# Properties predicted by machine learning for known or invented materials

## NiInNb2O8 in Cmmm, no. 65
ML-r²SCAN+U results
estimated gap slope with log volume: -3.6 eV

## Cr4SnS8 in F-43m
ML-DFT-r2SCAN results
estimated gap slope with log volume: 0.0 eV

## K8SnSb4 in Fd-3m, no. 227
ML-r²SCAN+rVV10 results
estimated gap slope with log volume: -0.7 eV

## Al4O3F9 in P1
ML-r²SCAN+U results
estimated gap slope with log volume: -1.7 eV

## ErSF in P4/nmm, no. 129
ML-DFT-r2SCAN results
remark: 4f levels left out
estimated gap slope with log volume: 2.9 eV

## ScIrO4 in P2_1/c, no. 14
ML-DFT-r2SCAN results
estimated gap slope with log volume: 0.9 eV

## MnTaO4 in Cmcm
ML-r²SCAN+U results
estimated gap slope with log volume: 2.8 eV

## Bi2MnF8 in C2/m, no. 12
ML-r²SCAN+U results
estimated gap slope with log volume: -0.1 eV

## LaAgO2 in R-3m
ML-DFT-r2SCAN results
estimated gap slope with log volume: -1.0 eV

## RbNbV2O8 in Pnma, no. 62
ML-DFT-r2SCAN results
estimated gap slope with log volume: -1.0 eV

## sodalite-type Li4Al3Ge3O12Br
ML-DFT-r2SCAN results
estimated gap slope with log volume: -4.2 eV

## C15H17FN2O5 in P2_1, no. 4
ML-r²SCAN+rVV10 results
estimated gap slope with log volume: 0.9 eV

## NaTbP2S6 in P-1
ML-DFT-r2SCAN results
remark: 4f levels left out
estimated gap slope with log volume: 0.3 eV

## ClCuFeO4 in C2/m, no. 12
ML-r²SCAN+U results
estimated gap slope with log volume: -0.5 eV

## Sr5In4Te4S7 in Imm2, no. 44
ML-r²SCAN+rVV10 results
estimated gap slope with log volume: -1.2 eV

## Ba2Sr2MnRe2O12 in P1
ML-r²SCAN+U results
estimated gap slope with log volume: 4.0 eV

## Cs3Sr2F7 in I4/mmm
ML-DFT-r2SCAN results
estimated gap slope with log volume: -3.9 eV

## Li6Hg4Se5 in P-421c
ML-DFT-r2SCAN results
estimated gap slope with log volume: -0.5 eV

## RhHP2O7 in P21/c
ML-r²SCAN+U results
estimated gap slope with log volume: -2.1 eV

## K3In4GaTe3O6 in R3, no. 146
ML-r²SCAN+rVV10 results
estimated gap slope with log volume: -2.2 eV

## WAl2(PO4)3 in P2_1/c, no. 14
ML-r²SCAN+U results
estimated gap slope with log volume: -1.1 eV

## K2PS3F in Pnma, no. 62
ML-DFT-r2SCAN results
estimated gap slope with log volume: 0.4 eV

## AgCo(HCO2)3 in P6_322, no. 182
ML-r²SCAN+U results
estimated gap slope with log volume: 1.7 eV